Throughout this document, values are a machine-learned model's estimates of what the named functional would produce, not calculations or measurements. Some random noise has been added.

Estimated HSE06 | interstitial Ru held at a cluster of one Ga substituted next to a vacancy in silicon | interstitial binding energy (relative to the existing neutral cluster and a distant neutral interstitial, positive if bound) | 3.99 eV
The table lists the estimated HSE06 pair stabilization energy (energy saved by combining two neutral defects into a neutral complex) for the Zr-on-Ti substitution and Sc at an interstitial site on neighbouring sites in TiO2 (I41/amd) as 0.4 eV.
Checked the estimated HSE06 defect-pair binding energy for Ag on the Al sublattice directly beside a single Fe atom replacing Al in zinc-blende AlAs (remark: all defects neutral) and got about 0.3 eV.
Next is the 1NN complex of Re occupying one Zn site with the Zr-on-Zn substitution in zinc-blende ZnS, where estimated HSE06 puts the defect binding energy (pair and separate parts all uncharged, positive means bound) at about 2.2 eV.
This section concerns Cr(110) deposited over 3.3 atoms of B per square nanometre on Ta2C(0001) (anti-CdI2 structure) (remark: not checked against measurements), whose impurity-modified work of separation in estimated r2SCAN is about 5.99 J/m².
For interstitial Ag placed at the NbSi2-on-SiGe(110) interface (remark: an idealized interface), the estimated r2SCAN segregation energy is -2.6 eV.
If you need the dopant segregation energy (best interface site relative to the semiconductor interior, negative if the interface is preferred) for an interstitial Ta atom sitting between the V3Si film and the Si(110) surface (remark: an idealized interface), estimated r2SCAN gives -2.2 eV.
For the Pt(001)/Si3N4(0001) (β-silicon nitride structure) junction incorporating 11.3 C atoms per square nanometre (remark: not checked against measurements), the estimated r2SCAN relaxed adhesion energy (work per area to split the interface, minimized over which surface keeps the impurity) is 2.8 J/m².
The estimated HSE06 data give the neutral-pair binding energy (positive when the pair is more stable than its separate neutral parts) for a complex of Ga at a site normally held by Ce and C at a site normally held by Ce at nearest-neighbour separation in fluorite CeO2 as about 1.9 eV.
The table lists the estimated r2SCAN work of separation (relaxed, with the impurity staying on whichever surface gives the lower energy) for the Pt(111)/TiO2(110) (rutile structure) stack with an amount of B equivalent to 0.58 ML between the layers (remark: not checked against measurements) as 1.90 J/m2.
In the estimated r2SCAN description of Ga at a site normally held by Si located at the Si(111)/Y3Ge5 boundary (remark: an idealized interface), the energy of segregation (dopant at the optimal interface site minus dopant in the semiconductor) is -0.8 eV.
In the case of the Pb(001)/RhSi(110) (FeSi structure) boundary decorated with Mg at a coverage of 1.19 ML (remark: this method has passed no lab check, and failed one on pairs that react), the relaxed work of separation (impurity left on the energetically preferred surface) from estimated r2SCAN+rVV10 is about 1.43 J/m².
The estimated r2SCAN segregation energy (minimum dopant energy over interface sites minus its energy within the semiconductor) for one B atom in place of a host Si atom at the buried interface of Ni3Sn4-covered Si(001) (remark: an idealized interface) is -0.8 eV.
Estimated bulk-to-interface transfer energy (dopant energy at the best interface site minus that in the semiconductor) for the Ti2Cu3 (relaxed from COD 1525232)/Si(110) interface with substitutional In (remark: an idealized interface) (estimated r2SCAN): about -1.2 eV.
Q: What is the estimated HSE06 binding energy for the Ni interstitial in the first coordination shell of substitutional P in silicon (remark: all defects neutral)? A: about 0.5 eV.
